Surrogate-model predictions

Crystal & Symmetry & System & Functional & Remark & Result \\
\hline
wurtzite AlN & P63mc, #186 & Na_Al–Zr_Al complex & ML-estimated DFT-HSE06 & shallow levels aren't counted & transition level above valence band (+1/0) 0.79 eV \\
rutile SnO2 & P42/mnm, #136 & Ti_Sn–C_i complex & ML-predicted DFT-HSE06 & - & binding energy (positive if they attract) (Ti_Sn(0) + C_i(+2) → Ti_Sn–C_i(+2)) 0.86 eV \\
molybdenite (MoS2) & P63/mmc, #194 & defect pair of the Mo vacancy and the vanadium interstitial & ML-DFT-HSE06 & shallow levels aren't counted & transition level above valence band (-1/-2) 1.33 eV \\
diamond cubic Si & Fd-3m & In on Si's site next to interstitial Cl & estimated DFT-HSE06 & - & binding energy (positive if they attract) (Fermi level at the conduction band's bottom) 0.66 eV \\
cubic Y2O3 & Ia-3 & Si on Y's site next to interstitial K & ML-estimated DFT-HSE06 & shallow levels aren't counted & transition level above valence band (+3/+2) 0.48 eV \\
SiC & P63mc, #186 & migration of the Sn_C–V_C pair, 4H, -1 charge state & ML-predicted DFT-r2SCAN & - & migration barrier 4.87 eV \\
MgO & Fm-3m, #225 & B_Mg–Ge_Mg complex & ML-estimated DFT-HSE06 & shallow levels aren't counted & transition level above valence band (+3/+1) 3.58 eV \\
β-Ga2O3 & C2/m, #12 & Be_Ga–O_i complex & surrogate DFT-HSE06 & - & binding energy (positive if they attract) (between neutral defects) 1.58 eV \\
monoclinic HfO2 & P21/c, #14 & Na_Hf–S_O complex & estimated DFT-HSE06 & shallow levels aren't counted & transition level above valence band (+3/+1) 1.74 eV \\
CdTe & F-43m, #216 & migration of the N_Te–V_Te pair, zinc-blende, neutral & estimated DFT-r2SCAN & - & migration barrier 1.76 eV \\
low quartz (SiO2) & - & As_Si–Be_Si complex & ML-estimated DFT-HSE06 & shallow levels aren't counted & transition level above valence band (-1/-3) 6.36 eV \\
cubic GaP & - & Cl_P–Na_i complex & estimated DFT-HSE06 & - & binding energy (positive if they attract) (between neutral defects) 0.28 eV \\
zinc-blende GaAs & F-43m & S on As's site next to Y on Ga's site & surrogate DFT-HSE06 & - & binding energy (positive if they attract) (Fermi level at the conduction band's bottom) 0.33 eV \\
SnO & P4/nmm & Nb migration by the interstitial mechanism, tetragonal, charge +2 & ML-DFT-r2SCAN & - & migration barrier 0.91 eV \\
β-Si3N4 & - & B_Si–Li_Si complex & ML-DFT-HSE06 & shallow levels aren't counted & transition level above valence band (-3/-4) 3.57 eV \\
bixbyite In2O3 & Ia-3, #206 & Sr_In–Zn_In complex & ML-predicted DFT-HSE06 & shallow levels aren't counted & transition level below conduction band (+1/0) 2.01 eV \\
C & Fd-3m, #227 & Ti_C–Li_i complex & surrogate DFT-HSE06 & - & binding energy (positive if they attract) (between neutral defects) 2.21 eV \\
ZB InP & - & La_In–Ta_In complex & estimated DFT-HSE06 & - & binding energy (positive if they attract) (La_In(0) + Ta_In(+1) → La_In–Ta_In(+1)) 0.1 eV \\
α-Al2O3 & R-3c & Be on Al's site next to C on O's site & ML-estimated DFT-HSE06 & - & binding energy (positive if they attract) (Be_Al(-1) + C_O(-2) → Be_Al–C_O(-3)) -0.69 eV \\
ZrO2 & P42/nmc, #137 & interstitial Fe diffusion, tetragonal, neutral & ML-DFT-r2SCAN & - & migration barrier 1.56 eV \\
CaF2 & Fm-3m, #225 & Al_Ca–Hf_Ca complex & ML-DFT-HSE06 & shallow levels aren't counted & transition level above valence band (+3/+2) 6.97 eV \\
2H-WSe2 & P63/mmc & Ca on W's site next to Ga on W's site & estimated DFT-HSE06 & shallow levels aren't counted & transition level above valence band (+1/0) 0.1 eV \\
wurtzite GaN & P63mc, #186 & Ga_N–Hf_Ga complex & ML-predicted DFT-HSE06 & shallow levels aren't counted & transition level above valence band (+3/+2) 0.7 eV \\
zinc blende GaSb & F-43m, #216 & Se_Sb–Ti_Ga complex & ML-estimated DFT-HSE06 & shallow levels aren't counted & transition level above valence band (+2/0) 0.5 eV \\
HfZrO4 & Pc, #7 & Li_Zr–W_Zr complex, atomically ordered alloy & ML-predicted DFT-HSE06 & shallow levels aren't counted & transition level above valence band (-2/-3) 4.11 eV \\
cubic ZnTe & - & Cu_i–F_i complex & ML-estimated DFT-HSE06 & - & binding energy (positive if they attract) (between neutral defects) 2.5 eV \\
HfSiO4 & I41/amd, #141 & Nb_Hf–W_Si complex & surrogate DFT-HSE06 & - & binding energy (positive if they attract) (Nb_Hf(0) + W_Si(0) → Nb_Hf–W_Si(0)) 0.62 eV \\
zinc blende SiGe & - & As_Si–Co_Ge complex, atomically ordered alloy & ML-estimated DFT-HSE06 & - & binding energy (positive if they attract) (Fermi level at the conduction band's bottom) 0.81 eV \\
rutile GeO2 & - & Mo_Ge–Mo_Ge complex & ML-DFT-HSE06 & shallow levels aren't counted & transition level below conduction band (+3/+2) 2.21 eV \\
Si2N2O & Cmc21 & Cl on O's site next to Y on Si's site & ML-DFT-HSE06 & shallow levels aren't counted & transition level above valence band (+2/+1) 0.03 eV \\
hexagonal La2O3 & P-3m1 & Si on La's site next to Te on O's site & surrogate DFT-HSE06 & - & binding energy (positive if they attract) (Si_La(-1) + Te_O(0) → Si_La–Te_O(-1)) 1.39 eV \\
sphalerite (ZnS) & - & In_Zn–H_i complex & ML-predicted DFT-HSE06 & - & binding energy (positive if they attract) (In_Zn(+1) + H_i(-1) → In_Zn–H_i(0)) 0.9 eV \\